These calculated values have been blurred a little, so none is exact.

As for Sb_As or Sb_P at the In₀.₅Ga₀.₅P/GaAs(001) interface (1.56×10¹⁴ cm⁻²), the impurity transfer energy from bulk GaAs to bulk In₀.₅Ga₀.₅P with approximate hybrid DFT (HSE06) comes out at 0.02 eV.
Using approximate DFT (r2SCAN), we find that the minimum energy found with respect to the nearest pair for charge 0 and defect–defect distance 3.63 Å for N on O's site next to P on Ge's site in alpha-quartz GeO2 (P3121) is about 0.72 eV.
Density functional theory with approximate PBE0 puts the binding energy of the complex ((N_{O}-Y_{Zr})′′ formed from N_{O}′ + Y_{Zr}′, positive = bound) for an Y atom occupying a Zr lattice site neighboring a N atom occupying an O lattice site (Y_{Zr}–N_{O}) in m-zirconium dioxide at about -0.6 eV.
Checked the approximate r2SCAN (VASP, on a learned potential's structure, cutoff ev: 450, mesh ang: 32) E_seg per defect for a Σ5(210) grain boundary in Ir with substitutional S at the loose site and got about -2.4 eV.
With exchange and correlation described by approximate DFT (r2SCAN), the minimum segregation energy for nickel containing dissolved gold at 400 kelvin is about -1.3 eV.
For reference, the approximate hybrid DFT (HSE06) (0/1-) defect level below the bottom of the conduction band for a Zn atom occupying a Sn lattice site neighboring a Nb atom occupying a Sn lattice site (Zn_{Sn}–Nb_{Sn}) in rutile stannic oxide is about 1.5 eV.
As for a N antisite on the B site neighboring a N antisite on the B site (N_{B}–N_{B}) in h-boron nitride (P6₃/mmc) (remark: the host may rearrange around N_B–N_B(-1)), the (0/1-) defect level above the top of the valence band with approximate PBE0 comes out at 4.7 eV.
The short answer is that the approximate hybrid DFT (HSE06) (1+/0) defect level below the bottom of the conduction band for a F atom occupying a C lattice site (F_{C}) in 4H-silicon carbide (P6₃mc) is about 0.2 eV.
At the approximate HSE06 + SOC level, the VBO (first layer − the second layer) for the AlSb/Al₀.₁₂₅Ga₀.₈₇₅Sb heterojunction, pseudomorphic on InAs(001) is about -0.45 eV.
If you need the (7+/5+) defect level above the top of the valence band for a Si atom occupying an Al lattice site neighboring a C atom occupying an O lattice site (Si_{Al}–C_{O}) in corundum (aluminum oxide) (remark: the host may rearrange around C_O–Si_Al(+7); C_O–Si_Al(+7) may not be converged; C_O–Si_Al(+5) has rearranged away from the named sites; C_O–Si_Al(+5) may not be converged; the host may rearrange around C_O–Si_Al(+5)), approximate hybrid DFT (HSE06) gives 0.9 eV.
Note on Si₀.₅Ge₀.₅ on Ge(001) with a substitutional In impurity (Ge or Si site) at the interface (0.78×10¹⁴ cm⁻²) (remark: the alloy is an ordered stand-in): impurity energy at the interface relative to the Ge interior with approximate DFT (r2SCAN) is 0.0 eV.
For Nᵢ migration in hexagonal lanthana (triply positive), approximate hybrid DFT (HSE06) gives the barrier to migration along the (0 0 1) plane as about 0.2 eV.
Property: binding energy of the complex (neutral pair from neutral constituents, positive = bound); system: an Y atom occupying a Sn lattice site neighboring a N atom occupying an O lattice site (Y_{Sn}–N_{O}) in tetragonal stannous oxide (remark: N_O–Y_Sn(0) has rearranged away from the named sites); approximate hybrid DFT (HSE06) value: 0.4 eV.
In the approximate hybrid DFT (HSE06) description of a missing O atom neighboring a Sr atom occupying a La lattice site (v_{O}–Sr_{La}) in rhombohedral perovskite LAO, the binding energy of the complex ((Sr_{La}-v_{O})× formed from Sr_{La}′ + v_{O}•, positive = bound) is 0.20 eV.
As for vacancy-mediated N diffusion on the O sublattice in bixbyite yttria (singly negative) (remark: At the highest saddle the closed shell isn't the lowest electronic state), the 3D migration barrier with approximate hybrid DFT (HSE06) comes out at 2.5 eV.
In the approximate DFT (r2SCAN) description of a substitutional Al impurity (Ge or Si site) at the Ge-on-Si(111) interface (1.95×10¹⁴ cm⁻²), the partition energy ΔE_part (in Ge relative to in Si) is -0.59 eV.
Approximate hybrid DFT (HSE06) puts the impurity energy at the interface relative to the Si interior for a substitutional Sb impurity (Ge or Si site) at the Ge-on-Si(110) interface (1.59×10¹⁴ cm⁻²) at about 0.04 eV.
The entry for a vertical BiOI/HfS₂ heterostructure of monolayers records the approximate r2SCAN+rVV10 with HSE06 band edges CBO (top layer − the bottom layer) as -0.13 eV.
